Estimates, from a fitted model

Table. ML-estimated volume per atom [Å³].
Sr7Si4NiO16 is 14.14